Calculated results with some random noise added

1. HfZrO4 (space group Pc), nearest-neighbor pair of a C_O substitution and an Al_Hf substitution, an ordered alloy: approximate HSE06 E_B (neutral) 3.56 eV
2. hexagonal La2O3, complex of substitutional F on the O sublattice and Si replacing a La atom: approximate HSE06 (remark: a level of F_O(0) may be missing) neutral binding energy 0.73 eV
3. alpha-Al2O3 (space group R-3c), nearest-neighbor pair of substitutional calcium on the aluminum sublattice and calcium in place of one aluminum atom: approximate HSE06 pair binding energy at total charge -1 0.62 eV
4. h-BN (space group P63/mmc), O on the N site beside O on the N site: approximate HSE06 fixed-charge binding energy (q = 0) 2.02 eV
5. beta-Si3N4 (space group P63/m), Ti at a site normally held by Si paired with interstitial H at nearest-neighbour distance: approximate HSE06 binding energy associated with Ti_Si(-1) + H_i(+1) → Ti_Si–H_i(0) 0.59 eV
6. germanium, P on Ge's site next to Sb on Ge's site: approximate HSE06 stabilization energy of the pair in P_Ge(+1) + Sb_Ge(+1) → P_Ge–Sb_Ge(+2) -0.16 eV
7. bixbyite In2O3 (space group Ia-3), C on O's site next to Ti on In's site: approximate HSE06 binding energy (positive if they attract) (C_O(+2) + Ti_In(+1) + e⁻ → C_O–Ti_In(+2)) 0.64 eV
8. wurtzite AlN, single C atom replacing N and O on the N sublattice side by side: approximate HSE06 fixed-charge binding energy for C_N(-1) + O_N(+1) → C_N–O_N(0) -0.02 eV
9. monoclinic Ga2O3, single Zr atom replacing Ga as a nearest neighbour of one Ti atom in place of a host Ga atom: approximate HSE06 binding energy with pair and constituents neutral 0.26 eV
10. 4H-SiC (space group P63mc), germanium substituting for silicon paired with magnesium substituting for silicon: approximate HSE06 complex binding energy with E_F at the valence band's top -0.11 eV
11. α-quartz SiO2 (space group P3221), nearest-neighbor pair of a vacant oxygen site and fluorine at an oxygen site: approximate HSE06 (remark: the host may rearrange around F_O(0)) binding energy for all-neutral constituents 0.94 eV
12. HfO2 (space group Pca21), 1NN complex of La at a site normally held by Hf with the N_O substitutional defect: approximate HSE06 binding energy of the pair in charge state +2 1.05 eV
13. cubic Y2O3, Si_Y substitutional defect and the V_O defect on neighbouring sites: approximate HSE06 binding energy (positive if they attract) (Si_Y(+1) + v_O(0) → Si_Y–v_O(+1)) 0.83 eV
14. c-Si, P at a Si site next to an extra, interstitial Ni atom: approximate HSE06 binding energy (positive if they attract) (P_Si(+1) + Ni_i(0) + e⁻ → P_Si–Ni_i(0)) 0.2 eV
15. wurtzite GaN, N vacancy beside a B_Ga substitution: approximate HSE06 complex binding energy for total charge +1 1.54 eV
16. B3 AlAs, nearest-neighbor pair of a H atom at an interstitial site and a H interstitial: approximate HSE06 E_B (neutral) 3.53 eV